Surrogate-model predictions

Crystal & Symmetry & System & Theory & Remark & Result \\
\hline
zinc-blende GaAs & F-43m & Se replacing an As atom beside Nb at a Ga site & ML-predicted HSE06 & shallow levels aren't counted & +2/+1 level relative to the VBM 0.16 eV \\
polar orthorhombic HfO2 & - & K at an interstitial site directly beside Y occupying one Hf site & ML-estimated HSE06 & shallow levels aren't counted & E(0/-2) − E_VBM 5.75 eV \\
hexagonal La2O3 & - & one N atom in place of a host O atom directly beside substitutional Mo on the La site & surrogate HSE06 & shallow levels aren't counted & ε(+1/0) − E_V 2.82 eV \\
wurtzite GaN & P63mc & Ge_Ga-Na_Ga pair & ML-HSE06 & shallow levels aren't counted & energy of the 0/-1 transition above the valence band top 0.76 eV \\